1. Pb2O3 in P21/c: ML-HSE06 optical dielectric constant 6.0